Output of a DFT surrogate for known or invented materials

Ni₃Sb₂Al (P1) | ML-DFT (r2SCAN) | formation enthalpy -0.32 eV/atom
PrAsO₃ (P2₁/c) | ML-r2SCAN+rVV10 | hole effective mass 2.38 m₀
I41/a ZrGeO4(001) on Ia-3 Gd2O3(110) | ML-r2SCAN+rVV10 with HSE06 band edges (remark: 4f levels left out) | valence band offset (ZrGeO₄ relative to Gd₂O₃) -0.85 eV
SiO₂ (silica) (I-42d), nitrogen substitutional on oxygen | ML-hybrid DFT (HSE06) (remark: further charges may be stable) | trap level Et − Ev (+1/0) 1.15 eV